Throughout this document, values are a machine-learned model's estimates of what the named functional would produce, not calculations or measurements. Some random noise has been added.

For the interfacial segregation energy for substitutional Zn at the interface between Gd3Si5 (AlB2 type with ordered vacancies) and SiGe(110) (remark: an idealized interface), the surrogate r2SCAN value is -1.6 eV.
Entry for the Ag interstitial at the Si(110) face beneath a layer of Ga (α-gallium) (remark: an idealized interface): surrogate r2SCAN dopant segregation energy (best interface site relative to the semiconductor interior, negative if the interface is preferred) = -2.49 eV.
For substitutional Ge at the interface of BeAu (relaxed from COD 1510595) on Si(111) (remark: an idealized interface), the minimum segregation energy (interface minus semiconductor interior, at the most favourable site) expected from surrogate r2SCAN is 0.0 eV.
With the surrogate r2SCAN functional, the interface segregation energy (lowest-energy interface site minus semiconductor bulk site) for Pd at an interstitial site at the Si(001) face beneath a layer of Re (hcp) (remark: an idealized interface) works out to -1.3 eV.
Turning to the Y2In/Si(111) interface with a single B atom replacing Si (remark: an idealized interface), the surrogate r2SCAN energy of segregation (dopant at the optimal interface site minus dopant in the semiconductor) amounts to -1.23 eV.
Question: For Fe3Si (D03) on SiGe(110) with a single N interstitial at the interface (remark: an idealized interface), what is the segregation energy (final minus initial energy as the dopant leaves the semiconductor interior for the best interface site) in surrogate r2SCAN? Answer: -1.85 eV.
